Estimated by a model fitted to DFT

{"formula": "PrB6(111) on CaTi2O4(001)", "xc": "ML-predicted r2SCAN+rVV10", "work of separation [J/m²]": 1.62}
{"formula": "TiIr3(110) on CuAlSe2(110)", "xc": "ML-predicted r2SCAN+rVV10", "remark": "this method failed a lab check: work of separation", "work of separation [J/m²]": 2.68}
{"formula": "Pm-3m VRh3(100) on P-421c Pd4Se(001)", "xc": "ML-predicted r2SCAN+rVV10", "work of separation [J/m²]": 4.83}
{"formula": "Ti2AlN(10-10) on Ti2N(110)", "xc": "ML-predicted r2SCAN+rVV10", "work of separation [J/m²]": 3.06}
{"formula": "Y4C5(010) on Cr3Si(111)", "xc": "ML-predicted r2SCAN+rVV10", "work of separation [J/m²]": 4.64}
{"formula": "LiZnP(110) on Rb2Se(110)", "xc": "ML-predicted r2SCAN+rVV10", "work of separation [J/m²]": 0.58}
{"formula": "Pt3Si(10-1) on Sn(100)", "xc": "ML-predicted r2SCAN+rVV10", "work of separation [J/m²]": 2.19}
{"formula": "Co2FeSi(111) on Ti3InN(111)", "xc": "ML-predicted r2SCAN+rVV10", "work of separation [J/m²]": 4.5}
{"formula": "I4/m Nb4N5(001) on P42/mnm MnF2(110)", "xc": "ML-predicted r2SCAN+rVV10", "remark": "this method failed a lab check: work of separation", "work of separation [J/m²]": 1.4}
{"formula": "PdHg(110) on Er2O2Se(0001)", "xc": "ML-predicted r2SCAN+rVV10", "remark": "this method failed a lab check: work of separation", "work of separation [J/m²]": 0.73}
{"formula": "NbRuSb(110) on OsSb2(010)", "xc": "ML-predicted r2SCAN+rVV10", "work of separation [J/m²]": 2.14}
{"formula": "P63/mmc NiAs(10-11) on P-6m2 MoP(10-10)", "xc": "ML-predicted r2SCAN+rVV10", "work of separation [J/m²]": 2.32}
{"formula": "LiBr(100) on NaAlF4(010)", "xc": "ML-predicted r2SCAN+rVV10", "work of separation [J/m²]": 0.26}
{"formula": "c-BN(100) on CsCl(100)", "xc": "ML-predicted r2SCAN+rVV10", "work of separation [J/m²]": 0.41}
{"formula": "Cu3Au(111) bonded to Ti5Si3(10−10)", "xc": "ML-predicted r2SCAN+rVV10", "remark": "this method has passed no lab check, and failed one on pairs that react", "work of separation [J/m²]": 3.23}
{"formula": "Cmcm CaTi2O4(001) on F-43m InP(110)", "xc": "ML-predicted r2SCAN+rVV10", "remark": "this method failed a lab check: work of separation", "work of separation [J/m²]": 1.11}